Estimates from a network trained on simulations for known or invented materials (not first-principles results)

[ML-DFT-r2SCAN] a-SiO2/a-HfO2 interface with Cs–La oxide interlayer (cation ratio 50:50) (remark: a learned potential made the glass; this method failed a lab check; the HfO2 is largely crystalline): Vt shift = -1.35 V
[ML-r2SCAN+rVV10] Ag2MgSiTe4 (space group No. 82), (110) slab: IP = 5.6 eV
[ML-DFT-HSE06] LaAl3N4 (space group No. 6), aluminum self-interstitial (Al_i) (remark: further charges may be stable): (0/+) defect level above the top of the valence band = 2.9 eV
[ML-DFT-HSE06] ordered CdSe0.25S0.75 (space group No. 160), (0001) slab, from the bulk band edges: IP = 6.4 eV
[ML-RPBE] RuFe12Ag3Sb16 (space group No. 164), (10-10) slab: adsorption energy of atomic hydrogen at the GGA-RPBE level = -0.2 eV
[ML-DFT-HSE06] BaMo2O5(SeO3)2 (space group No. 36): estimated energy gap = 3.8 eV
[ML-DFT-r2SCAN] HfRu on Si(001): interface energy E_int = 1.0 J/m2
[ML-DFT-r2SCAN] non-crystalline CuFeB (atomic ratio Cu:Fe:B = 53:18:29) (remark: a learned potential made the glass): mass per unit volume = 7.7 g/cc
[ML-DFT-HSE06] NaTi3N5 (space group No. 63): estimated energy gap = 0.2 eV
[ML-DFT-r2SCAN] K2Hf2O5 (space group Cm), (110) surface, from the bulk band edges: IP = 4.6 eV
[an ML model of a learned potential] amorphous Mg45Si37Sc18 oxide: density (d) = 2.9 g/cc
[ML-DFT-r2SCAN] Fe2ZnRuO6 (space group No. 146) (remark: without LO-TO splitting): highest phonon wavenumber at q = 0 (without LO–TO splitting) = 663 cm^-1
[ML-DFT-r2SCAN] Pd3Al on amorphous ZrO2 (remark: a learned potential made the glass; this method failed a lab check): EWF = 4.4 eV
[ML-r2SCAN with hybrid band edges] amorphous La2O3/InGaP2 heterojunction (remark: a learned potential made the glass; this method failed a lab check): conduction band offset (CBO, the insulator relative to the semiconductor) = 1.8 eV
[ML-r2SCAN with HSE06 band edges] Ca3SnO (space group No. 221), substitutional nitrogen impurity at the tin site (N_Sn), at the allowed chemical potentials that minimize its formation energy (remark: further charges may be stable): formation energy for EF in the middle of the band gap = 3.3 eV
[ML-r2SCAN+rVV10] Bi2TeSe2 (space group No. 166), T = 300 K: lattice thermal conductivity κ_pure of isotopically pure material = 1.7 W/(m K)